Estimates for ideal, clean interfaces

crystal & functional & remark & work of separation [J m-2] \\
\hline
Ce(001) deposited on HfO2(−111) (baddeleyite structure) & surrogate r2SCAN+rVV10 & this method failed a lab check: a work of adhesion's change between two substrates & 1.8 \\
ErAs(100) on Pd2B(010) & surrogate r2SCAN+rVV10 & - & 1.8 \\
F-43m BP(110) on Pm-3m Na3OCl(110) & surrogate r2SCAN+rVV10 & - & 0.6 \\
Fd-3m MgCu2(100) on Fd-3m YNi2(100) & surrogate r2SCAN+rVV10 & - & 3.7 \\
Cu(001) deposited on Mg-terminated KMgF3(001) (cubic perovskite structure) & surrogate r2SCAN+rVV10 & this method failed a lab check: a work of adhesion's change between two substrates & 0.5 \\
Ni3S2(10-11) on B13C2(0001) & surrogate r2SCAN+rVV10 & - & 2.5 \\
NbSb2(20-1) on Sr3As4(010) & surrogate r2SCAN+rVV10 & this method failed a lab check: work of separation & 0.9 \\
Zr2InN(10-10) on InNbO4(010) & surrogate r2SCAN+rVV10 & this method failed a lab check: work of separation & 1.9 \\
TaMoN(001) on Au(100) & surrogate r2SCAN+rVV10 & - & 1.9 \\
PrMg(100) on BaMoO4(001) & surrogate r2SCAN+rVV10 & this method failed a lab check: work of separation & 2.3 \\
Sc(0001) deposited on AlN(11−20) (wurtzite structure) & surrogate r2SCAN+rVV10 & this method failed its lab check & 2.8 \\
GeS(100) on CdAs2O6(10-11) & surrogate r2SCAN+rVV10 & - & 0.4 \\
Fe3Al(100) on cubic GaN(110) & surrogate r2SCAN+rVV10 & this method failed a lab check: work of separation & 3 \\
Ta2AlC(0001) on V5Si3(101) & surrogate r2SCAN+rVV10 & - & 4.9 \\
Sc5Ge3(10-10) on SrAgP(10-10) & surrogate r2SCAN+rVV10 & this method failed a lab check: work of separation & 1.7 \\
CoGe(001) on c-BN(110) & surrogate r2SCAN+rVV10 & this method failed a lab check: work of separation & 1.7 \\
TbTe(100) on TiS2(0001) & surrogate r2SCAN+rVV10 & this method failed a lab check: work of separation & 1.2 \\
Cmcm HfTe5(010) on R-3m Ge4As2Te7(0001) & surrogate r2SCAN+rVV10 & this method failed a lab check: work of separation & 0.2 \\
Sc2O2S(0001) on RbErO2(0001) & surrogate r2SCAN+rVV10 & - & 0.3 \\
In(101) on Tm2O2S(0001) & surrogate r2SCAN+rVV10 & this method failed a lab check: work of separation & 0.9 \\
Au(111) on HfS3(001) & surrogate r2SCAN+rVV10 & this method failed a lab check: work of separation & 0.5 \\
Ta(111) on HfMo2(111) & surrogate r2SCAN+rVV10 & - & 5.5 \\
TaB2(0001) on Pd(111) & surrogate r2SCAN+rVV10 & - & 5.6 \\
Fm-3m Ir2P(100) on Fm-3m Al(110) & surrogate r2SCAN+rVV10 & - & 5.7 \\